Predictions of a model fitted to DFT for materials that may not exist (not first-principles results)

Compound	Space group	Case	Method	Remark	Result
Zn₃Pt–a-HfO₂ interface	-	-	ML-r2SCAN meta-GGA	a learned potential made the glass	work of separation with slabs frozen at the interface geometry 1.2 J/m^2
CuCa₃₁O₃₂	Pm3̄m	-	ML-r2SCAN meta-GGA	-	shear modulus G 78 GPa
R-3m Ba2PCl(10-14) on P21/c La2SiO5(100)	-	-	ML-r²SCAN+rVV10 with HSE06 band edges	-	valence-band edge of the film above that of the substrate 3.0 eV
B1 NaI(100) with a cubic GaSb(110) overlayer	-	-	ML-r²SCAN+rVV10 with HSE06 band edges	-	valence-band edge of the film above that of the substrate 2.0 eV
Ag₃AsSe₄(010) [Pmn2₁] with a β-PbF₂(111) overlayer	-	-	ML-r²SCAN+rVV10 with HSE06 band edges	-	valence-band edge of the film above that of the substrate -1.9 eV
NbBiSe₄	P6₃mc	-	ML-HSE06 hybrid DFT	-	estimated Eg 0.2 eV
InAlAs (6.25% In)/AlPSb (50% Sb) heterostructure, strained to Si₀.₀₆₂₅Ge₀.₉₃₇₅ (110)	-	-	ML-HSE06 with spin–orbit coupling	this method failed a lab check	conduction-band edge of the second layer above that of the first layer -0.2 eV
BeTa₂Sb₂O₉ (110)	C2/c	from the bulk band edges	ML-r2SCAN meta-GGA	-	ionization energy 6.9 eV
Hf₀.₅₆S₀.₃₅Se₀.₀₉ glass	-	-	ML-r²SCAN+rVV10	a learned potential made the glass	ΔEf -1.2 eV/atom
Al₃La₂Te	P6̄2m	-	ML-r²SCAN+rVV10	-	estimated Eg 0.0 eV
AgCdInSe₃	Cm	point defect Va_In, under the most favorable growth conditions for the defect	ML-r²SCAN+rVV10 with HSE06 band edges	further charges may be stable	formation energy with the Fermi level at midgap 2.0 eV
CsTl₃ (112̄0)	P6₃/mmc	-	ML-r²SCAN+rVV10	-	surface energy per unit area 0.3 J/m^2
1L-WSi₂N₄/In(101) interface	-	-	ML-r²SCAN+rVV10	-	unrelaxed interfacial cleavage energy 0.3 J/m^2
Rb₃CeY₃Se₈	R3̄m	-	ML-HSE06 hybrid DFT	-	high-frequency dielectric constant 4.9
Ca₂Ir₄AlMg₃	P4̄m2	-	ML-r2SCAN meta-GGA	-	Drude plasma energy ħΩ_p 3.6 eV
amorphous Zn85Ga9Hf6 oxide	-	-	ML-r²SCAN+rVV10	a learned potential made the glass	mass density (ρ) 5.9 g/cm3
HfNi₄	I4/m	-	ML-r2SCAN meta-GGA	-	electrical resistivity at 300 K 21 μΩ-cm
film of Tl(0001) on sinoite-type Si₂N₂O(110)	-	-	ML-r²SCAN+rVV10 with HSE06 band edges	-	n-type SBH 4.1 eV
LaPa3N6	P21/m	-	ML-r2SCAN meta-GGA	-	mh 1.4 m_0
NiIn₃O₆ (111)	Ibca	-	ML-r²SCAN+rVV10	-	surface energy per unit area 1.2 J/m^2
film of Cd(0001) on orthorhombic perovskite-type LaScO₃(001)	-	-	ML-r²SCAN+rVV10 with HSE06 band edges	-	n-type SBH 2.4 eV
Ni₂HfO₄	P2₁/c	-	ML-r²SCAN+U	-	estimated Eg 3.5 eV
W(110) on BaF2(110) (fluorite structure)	-	-	ML-r²SCAN+rVV10	this method failed a lab check	work of interfacial separation per unit area 0.6 J/m^2
amorphous Si57Al30B7Li6 oxide	-	-	ML-r²SCAN+rVV10	a learned potential made the glass	mass density (ρ) 2.4 g/cm3
barium tetragermanate (BaGe₄O₉)	P4̄m2	point defect Va_Ba, under the most favorable growth conditions for the defect	ML-r²SCAN with HSE06 band edges	further charges may be stable	formation energy with the Fermi level at midgap 2.9 eV
amorphous La41Nb36Si23 oxide	-	-	ML-r2SCAN meta-GGA	a learned potential made the glass	zero-frequency dielectric constant 18
film of W(110) on O-terminated delafossite-type PtCoO₂(0001)	-	-	ML-r²SCAN+rVV10	this method failed a lab check	work of interfacial separation per unit area 4.5 J/m^2
orthorhombic Ag₃AsS₄(010) covered by tetragonal MgF₂(101)	-	-	ML-r²SCAN+rVV10	this method failed a lab check	interface separation energy 0.4 J/m^2
Co₁₇Ni₁₅	P4/mmm	-	ML-r2SCAN meta-GGA	-	estimated Eg 0.0 eV
a-SiO₂/a-HfO₂ (oxide layer: 75% Mg + 25% W)	-	-	ML-r2SCAN meta-GGA	a learned potential made the glass; this method failed a lab check; the HfO2 is largely crystalline	gate threshold voltage shift -0.26 V
In₄Sn₄Sb₂Te₁₂Se	Cc	-	ML-r²SCAN+rVV10	without LO-TO splitting	maximum zone-center phonon frequency (no LO-TO splitting) 181 1/cm
Pm-3m MgPd(111) on P-1 Mg2V2O7(001)	-	-	ML-r²SCAN+rVV10 with HSE06 band edges	this method failed a lab check	n-type SBH 0.4 eV